ML estimates for possibly hypothetical materials:

Al2O3(01-12) (R-3c) with a LaAsTe(100) (Pnma) overlayer, fit 2
functional: ML-r2SCAN+rVV10 with HSE06 band edges
VBM of LaAsTe relative to Al2O3: 4.87 eV